Estimates, from a fitted model

Columns: ML-estimated formation enthalpy per atom [eV/atom]; ML-estimated total thermal conductivity [W/(m K)]; ML-estimated bulk modulus [GPa]; ML-estimated volume per atom [Å³ per atom]
Ce0.64La0.36: -0.06 7.9 22.3 35.0
LuSn: -0.73 23.9 71 25.4
K2MoBr6: -1.32 0.78 14.7 30.9
PdCuN2: 0.31 23.0 159 11.27
Te2SeO7: -0.99 1.84 38.3 14.86
Na4O6 [P-4]: -1.05 2.94 33.4 13.12
SrHN: -0.76 3.45 51 14.52
Al3Mg: -0.04 148 62 18.04
ScC2: -0.29 56 125 11.40
CoBrO4: -0.43 2.89 32.7 14.18
ScMgCo2: -0.21 37.2 105 15.02
HfIn3: -0.23 49.7 80 22.1
GdAlH6: -0.33 4.22 60 9.13
Dy2Ta3Bi3O15: -2.71 1.29 115 13.56
CdHBrO [P63mc]: -1.17 1.77 41.3 16.15
Cu3BiSe3 [P212121]: -0.26 0.483 38.6 21.1